Predictions of a model fitted to DFT

ML-r²SCAN predicts that Ti2CuZn6 in No. 65 has a mean linear CTE at 300 K of 15.2 ppm/K.
ML-r²SCAN predicts that Ba2SrCuS4O14 in No. 4 has a mean linear CTE at 300 K of 15.0 ppm/K.
ML-r2SCAN, quasi-harmonic to first order gives MgBeSi2As4 in No. 82 a r²SCAN orientation-averaged coefficient of linear thermal expansion at 300 K of 5.4 ppm/K.
ML-r²SCAN gives Ti3O in No. 167 a mean linear CTE at 300 K of 7.1 ppm/K.
ML-r2SCAN, quasi-harmonic to first order predicts that PrNd3Si4Sb4O24 in No. 2 has a r²SCAN orientation-averaged coefficient of linear thermal expansion at 300 K of 4.4 ppm/K.
ML-r2SCAN+U predicts that BaV4O9 in P4/n has a mean linear CTE at 300 K of 12.2 ppm/K.
ML-r2SCAN, quasi-harmonic to first order predicts that Ti2VAu in P42/mmc has a r²SCAN orientation-averaged coefficient of linear thermal expansion at 300 K of 8.6 ppm/K.
ML-r2SCAN, quasi-harmonic to first order gives Mn2Al5Ga10Pd10 in No. 59 a r²SCAN orientation-averaged coefficient of linear thermal expansion at 300 K of 13.7 ppm/K.